Estimated by a model fitted to DFT

Formula & Functional & Remark & Work of separation [J/m²] \\
\hline
YRh2(110) (Fd-3m)/TaAs(001) (I41md) & ML-r2SCAN+rVV10 & - & 4.47 \\
RuAl(110) on Al-ended AlB2(0001) (aluminium diboride structure) & ML-r2SCAN+rVV10 & this method has passed no lab check, and failed one on pairs that react & 4.27 \\